Estimated by a model fitted to DFT

At the ML-r²SCAN+rVV10 level, P-6m2 TaN(11-20) on P21/c MoO2(100) shows a work of separation W_sep of 3.45 J/m².

According to ML-r²SCAN+rVV10, a film of tetragonal niobium tetratelluride (100) on L12 NbIr3 (110) has a work of separation W_sep of 2.33 J/m².

According to ML-r²SCAN+rVV10, a film of hexagonal tungsten carbide (11-20) on monoclinic niobium ditelluride (20-1) has a work of separation W_sep of 1.42 J/m².

At the ML-r²SCAN+rVV10 level, a film of cubic lanthanum tristannide (110) on orthorhombic indium(I) iodide (010) (remark: this method failed a lab check: work of separation) shows a work of separation W_sep of 0.64 J/m².

According to ML-r²SCAN+rVV10, a film of orthorhombic lanthanum indate (001) on cubic beryllium sulfide (110) has a work of separation W_sep of 2.11 J/m².

At the ML-r²SCAN+rVV10 level, Pm-3m LaMg(100) on Fm-3m SrSe(100) (remark: this method failed a lab check: work of separation) shows a work of separation W_sep of 0.64 J/m².

According to ML-r²SCAN+rVV10, a film of tetragonal Ti5Te4 (110) on L12 trinickel silicide (100) has a work of separation W_sep of 2.51 J/m².

At the ML-r²SCAN+rVV10 level, a film of hexagonal tantalum disilicide (10-11) on cubic MgAu (110) shows a work of separation W_sep of 2.1 J/m².

At the ML-r²SCAN+rVV10 level, the B-terminated ditantalum boride (001)–palladium (111) interface (remark: this method has passed no lab check, and failed one on pairs that react) shows a work of separation W_sep of 4.38 J/m².

At the ML-r²SCAN+rVV10 level, a film of tetragonal zirconia (001) on cubic copper(I) chloride (110) shows a work of separation W_sep of 0.9 J/m².

According to ML-r²SCAN+rVV10, a film of titanium disilicide (111) (Fddd) on fcc lead (100) has a work of separation W_sep of 1.13 J/m².

According to ML-r²SCAN+rVV10, a film of cubic YMg (110) on rhombohedral NaTmS2 (10-14) (remark: this method failed a lab check: work of separation) has a work of separation W_sep of 1.45 J/m².

According to ML-r²SCAN+rVV10, a film of hexagonal LaGa2 (0001) on trigonal Ni2In3 (0001) has a work of separation W_sep of 2.6 J/m².

According to ML-r²SCAN+rVV10, Pm-3m ZrRu(111) on Fm-3m ThP(100) has a work of separation W_sep of 3.16 J/m².

According to ML-r²SCAN+rVV10, Pbcn Mo2C(101) on P-3m1 MgAl2C2(0001) (remark: this method failed a lab check: work of separation) has a work of separation W_sep of 2.67 J/m².

According to ML-r²SCAN+rVV10, a film of tetragonal CuAu (001) on monoclinic alumina (100) (remark: this method failed a lab check: work of separation) has a work of separation W_sep of 1.11 J/m².